Estimates, from a fitted model

# ML-estimated formation enthalpy [eV/atom]; ML-estimated bulk modulus [GPa]
CaF6Sn, -3.30 11
Ta2Cu3O8, -2.01 90
MgSrBr4, -2.14 23
Eu0.25Gd0.75NiO2.968, -2.46 180
CuGa, -0.13 110
PbMnO4, -1.42 170
Ga3Eu, -0.50 56
FeBrSe, -0.55 21
Pd2La2O7, -2.11 160
RbClO2, -0.83 19
CuI2, -0.23 18
LaTeBr, -2.01 44
YSbO4, -2.70 160
WCl4, -0.94 19
Ni5SmPr, -0.34 110
Ba2PbI6, -1.52 16
Cu2Ca, -0.13 64
CsAl0.2W1.8O6, -2.33 74
V3Zn4LiO12, -2.19 100
Fe3W, 0.04 230
Ni3Fe2Ga3TiSc3, -0.53 130
Ta7Ru, -0.15 220
SrIN, -1.22 30
SiSeS4, -0.40 12